# ML estimates for possibly hypothetical materials

Task: estimate the ML-r²SCAN+U result for BiCoO<sub>4</sub> (space group P2/c, No. 13).
Answer: hole effective mass 3.9 m_e

Task: estimate the ML-r2SCAN result for the (10-10) surface of Cd2Ti3O8 (space group P31c).
Answer: E<sub>vac</sub> − E<sub>VBM</sub> 7.15 eV

Task: estimate the ML-r²SCAN+rVV10 result for non-crystalline (Al<sub>2</sub>O<sub>3</sub>)<sub>0.597</sub>(MgO)<sub>0.319</sub>(Lu<sub>2</sub>O<sub>3</sub>)<sub>0.084</sub> (remark: a learned potential made the glass).
Answer: density ρ 3.88 g cm⁻³

Q: What does an ML model of a dielectric-dependent hybrid + spin-orbit coupling give for the LaYO<sub>3</sub>/PbSn<sub>0.25</sub>Zr<sub>0.75</sub>O<sub>3</sub> heterojunction (substrate: BaTiO<sub>3</sub>(001)) (remark: this method failed a lab check)?
A: The VBO (first layer − the second layer) is -0.61 eV.

Task: estimate the ML-r²SCAN+D3 result for non-crystalline Sb<sub>11</sub>Se<sub>39</sub>S<sub>50</sub> (at.%) (remark: a learned potential made the glass).
Answer: form. energy 0.06 eV per atom

Q: What does ML-r2SCAN give for the (10-1) face of LiBeBO<sub>3</sub> (space group P-1, No. 2)?
A: The E<sub>vac</sub> − E<sub>VBM</sub> is 6.46 eV.

Task: estimate the ML-r2SCAN result for Fr<sub>2</sub>KSbBr<sub>6</sub> (space group Fm-3m, No. 225).
Answer: predicted band gap 3.17 eV

Task: estimate the ML model of a dielectric-dependent hybrid + spin-orbit coupling result for Y0.5Bi0.5ScO3/LaAl0.75In0.25O3 on KTa0.5Sb0.5O3(001) (remark: this method failed a lab check).
Answer: CBO (second layer − the first layer) 1.05 eV

Task: estimate the ML-r2SCAN result for a-Al<sub>2</sub>O<sub>3</sub> covered by largely disordered Rh<sub>3</sub>Y (remark: a learned potential made the glass).
Answer: unrelaxed W<sub>sep</sub> 3.22 J/m²

Q: What does ML-r²SCAN+U give for the (110) face of NiV<sub>2</sub>O<sub>6</sub> (space group C2/c, No. 15)?
A: The E<sub>vac</sub> − E<sub>VBM</sub> is 8.71 eV.

Task: estimate the ML-r2SCAN result for non-crystalline As<sub>11</sub>Sb<sub>58</sub>Se<sub>31</sub> (at.%) (remark: a learned potential made the glass).
Answer: zero-frequency dielectric constant 38.7

Q: What does ML-r²SCAN+rVV10 with HSE06 band edges give for tetragonal Ta<sub>2</sub>Se(001)/tetragonal FeF<sub>2</sub>(110), coincidence cell 3 (remark: this method failed a lab check)?
A: The n-type SBH is 1.61 eV.